Surrogate-model predictions for known or invented materials (not first-principles results).

Task: estimate the ML-r²SCAN result for PrAu3Tl2 (P63/mmc) (remark: 4f levels left out).
Answer: estimated bandgap energy 0.0 eV

Task: estimate the ML-r²SCAN result for Fe6Ge5 (No. 12).
Answer: estimated bandgap energy 0.0 eV

Task: estimate the ML-r²SCAN+rVV10 result for ordered HgTe0.75Se0.25 (No. 35).
Answer: estimated bandgap energy 0.0 eV

Task: estimate the ML-r²SCAN result for As6Pt7S3 (No. 65).
Answer: estimated bandgap energy 0.0 eV

Task: estimate the ML-r²SCAN+rVV10 result for Cl23Cs8Mg6Pm (No. 64) (remark: 4f levels left out).
Answer: estimated bandgap energy 5.1 eV

Task: estimate the ML-r²SCAN result for O8SeZr3 (No. 14).
Answer: estimated bandgap energy 3.6 eV

Task: estimate the ML-r²SCAN+rVV10 result for C3H7NO5 (Pbam).
Answer: estimated bandgap energy 4.3 eV

Task: estimate the ML-r²SCAN result for Ca4Mg9Ir3O18 (Pm).
Answer: estimated bandgap energy 0.0 eV

Q: What does ML-r²SCAN give for Bi2O2S3Sr2 (No. 119)?
A: The estimated bandgap energy is 1.4 eV.

Q: What does ML-r²SCAN+rVV10 give for C14H9BrOS (P21)?
A: The estimated bandgap energy is 2.7 eV.

Task: estimate the ML-r²SCAN result for NaBa3As2Sc2O12 (R-3m).
Answer: estimated bandgap energy 0.0 eV

Q: What does ML-r²SCAN give for GePd2Sm (No. 62) (remark: 4f levels left out)?
A: The estimated bandgap energy is 0.0 eV.